Estimates for ideal, clean interfaces

Calculations on rhombohedral LiCoO2(0001) covered by fcc Pd(100) with ML-estimated r2SCAN+rVV10 (remark: this method failed a lab check: work of separation) yield a work of interfacial separation of 1.09 J/m^2.
Calculations on Be(0001) deposited on Sb2O3(100) with ML-estimated r2SCAN+rVV10 (remark: this method failed a lab check: a work of adhesion's change between two substrates) yield a work of separation (WoS) of 0.25 J/m^2.